crystal & space group & case & method & remark & result \\
\hline
amorphous Si34.3Al3.8O37.1N24.8 & - & - & ML-r2SCAN+rVV10 & a learned potential made the glass & Young's modulus (Y) 145 GPa \\
ZnSiAs2 & I-42d & As vacancy & ML-hybrid DFT (HSE06) & further charges may be stable & (0/+1) level relative to the valence band maximum 0.48 eV \\
Cs2EuCl4 & I4/mmm, tetragonal & (102) face & ML-RPBE & - & DFT (RPBE) adsorption energy for O* 0.78 eV \\
Cs10SiMo8As2O34 & P21/c, monoclinic & O diffusion via vacancies, ion charge: -2, path: the easiest & ML-HSE06 on a learned potential's paths & - & diffusion energy barrier 0.76 eV \\
crystalline Pt3MgN4/a-Al2O3 interface & - & - & ML-DFT (r2SCAN) & a learned potential made the glass & unrelaxed work of separation 1.69 J m-2 \\
Sc2Si2N4S & P21 & (001) surface & ML-DFT (PBEsol) & - & ionisation energy 6.29 eV \\
Sr3CaZr4O12 & I4/mcm, tetragonal & - & ML-GW (G0W0@r2SCAN) & - & predicted bandgap 5.72 eV \\
single-layer germanium monosulfide supported on cobalt disilicide (110) & - & - & ML-r2SCAN+rVV10 with HSE06 band edges & this method failed a lab check & n-type SBH 1.23 eV \\